ML estimates for known or invented materials (not simulated directly).

Ga2MgCaS5 (Fddd) by ML-r²SCAN → CBM effective mass 0.46 m_0
K2S2O7 (potassium pyrosulphate) (P-1), (010) surface, from the bulk band edges by ML-HSE06 → ionisation energy 8.49 eV